# Predictions of a model fitted to DFT for real and hypothetical materials

At the ML-hybrid DFT (HSE06) level, Pb3Ga3SbSi2O14 (No. 150) shows an electronic contribution to the polarizability of 35.7 Å³ per formula unit.
At the ML-hybrid DFT (HSE06) level, BaMn6Si3Al6O24F2 (No. 156) shows an electronic contribution to the polarizability of 43.7 Å³ per formula unit.
At the ML-r²SCAN and r²SCAN+rVV10 level, uranium oxide (UO3) (No. 8) shows an electronic contribution to the polarizability of 7.9 Å³ per formula unit.
According to ML-hybrid DFT (HSE06), SrScMoF6 (P-31c) has an electronic contribution to the polarizability of 11.0 Å³ per formula unit.
At the ML-r²SCAN and HSE06 level, LaMgSbO (No. 129) shows an electronic contribution to the polarizability of 15.8 Å³ per formula unit.
According to ML-DFT (r2SCAN), BaAu2(TeO4)4 (No. 7) has an electronic contribution to the polarizability of 40.3 Å³ per formula unit.
According to ML-DFT (r2SCAN), AuGe(PO4)2 (C2/m) has an electronic contribution to the polarizability of 17.5 Å³ per formula unit.
According to ML-hybrid DFT (HSE06), radium calcium fluoride (Ra3CaF8) (No. 139) has an electronic contribution to the polarizability of 16.5 Å³ per formula unit.
According to ML-hybrid DFT (HSE06), gallium thorium telluride (Ga6ThTe8) (No. 164) has an electronic contribution to the polarizability of 80 Å³ per formula unit.
According to ML-hybrid DFT (HSE06), CuMg(SO4)2 (No. 14) has an electronic contribution to the polarizability of 12.0 Å³ per formula unit.
According to ML-hybrid DFT (HSE06), Hf2GaSi3Ge4N5 (No. 6) has an electronic contribution to the polarizability of 36.9 Å³ per formula unit.
At the ML-hybrid DFT (HSE06) level, aluminum thallium nickel oxide (Al7TlNi4O20) (No. 2) shows an electronic contribution to the polarizability of 39.0 Å³ per formula unit.
According to ML-r²SCAN+U and HSE06, Mn3SeO6 (No. 148) has an electronic contribution to the polarizability of 13.6 Å³ per formula unit.
At the ML-hybrid DFT (HSE06) level, Li6Ca4TaNbN8 (No. 15) shows an electronic contribution to the polarizability of 31.2 Å³ per formula unit.
According to ML-hybrid DFT (HSE06), sodium lithium rhodium sulfide (NaLiRh2S4) (No. 6) has an electronic contribution to the polarizability of 22.5 Å³ per formula unit.
At the ML-hybrid DFT (HSE06) level, Sr4SeS3 (No. 166) shows an electronic contribution to the polarizability of 27.7 Å³ per formula unit.
At the ML-r²SCAN and r²SCAN+rVV10 level, Hg3SbTe4I (No. 186) shows an electronic contribution to the polarizability of 58.6 Å³ per formula unit.
According to ML-hybrid DFT (HSE06), Sr2InSbS5 (Cmc21) has an electronic contribution to the polarizability of 34.8 Å³ per formula unit.
At the ML-hybrid DFT (HSE06) level, radium strontium magnesium fluoride (Ra3Sr6MgF20) (No. 146) shows an electronic contribution to the polarizability of 34.2 Å³ per formula unit.
At the ML-r²SCAN and r²SCAN+rVV10 level, GeInS (R-3m) shows an electronic contribution to the polarizability of 14.1 Å³ per formula unit.
According to ML-r²SCAN and r²SCAN+rVV10, W2TeSeS2 (Imm2) has an electronic contribution to the polarizability of 23.2 Å³ per formula unit.
According to ML-DFT (r2SCAN), barium gallium oxide (BaGa4O7) (No. 31) has an electronic contribution to the polarizability of 18.3 Å³ per formula unit.
According to ML-hybrid DFT (HSE06), Y2(SiN2)3 (C2/m) has an electronic contribution to the polarizability of 18.6 Å³ per formula unit.
At the ML-DFT (r2SCAN) level, KLiTlFeF6 (No. 216) shows an electronic contribution to the polarizability of 11.8 Å³ per formula unit.
At the ML-hybrid DFT (HSE06) level, Rb3Co(CN)6 (No. 14) shows an electronic contribution to the polarizability of 22.3 Å³ per formula unit.
According to ML-r²SCAN and r²SCAN+rVV10, Y2Sc2Se3S3 (No. 31) has an electronic contribution to the polarizability of 38.7 Å³ per formula unit.
According to ML-DFT (r2SCAN), SmSnTaO6 (P312) has an electronic contribution to the polarizability of 14.8 Å³ per formula unit.
According to ML-hybrid DFT (HSE06), Mg2Gd2Ge4O13 (No. 15) has an electronic contribution to the polarizability of 26.4 Å³ per formula unit.
According to ML-hybrid DFT (HSE06), strontium calcium fluoride (Sr3CaF8) (No. 139) has an electronic contribution to the polarizability of 12.2 Å³ per formula unit.
At the ML-DFT (r2SCAN) level, indium aluminum phosphide (In3AlP4) (No. 121) shows an electronic contribution to the polarizability of 34.1 Å³ per formula unit.
According to ML-r²SCAN and HSE06, LiFe3Mo2O8 (C2/m) has an electronic contribution to the polarizability of 23.1 Å³ per formula unit.
According to ML-hybrid DFT (HSE06), Y4Te3O3 (No. 26) has an electronic contribution to the polarizability of 36.1 Å³ per formula unit.